Estimates, from a fitted model

ML-estimated highest optical mode frequency [cm-1]
GeScTe3 310
Ag3Br12Gd3HgI2 210
potassium yttrium thallium chloride KYTl2Cl6 260
PdAl8 350
Al0.95B0.05Sb 430
Mo2CrO10 1100
MnAlSi 460
calcium silver oxide CaAg6O4 540
phosphorus trifluoride 910
CsGe3NbO9 990
BF7Pb2 960
CaMg2Al2N4 800
AlVSe0.3Te1.7O8 970
Ba0.06La0.94B6 1200
BrGe6LaO7 730
LiAlS2 470
Na2RhSi2 490
Rb2KIn0.97Ce0.03F6 500
CuLi2O8Te2 (P-1) 820
rubidium molybdenum cobalt oxide Rb3Mo4CoO15 980
Nd2Sc4Ir2O13 740
Fe4S9Sb2 400
BaCr2Ge2O7 840
Na0.3K1.7AuI5O15 840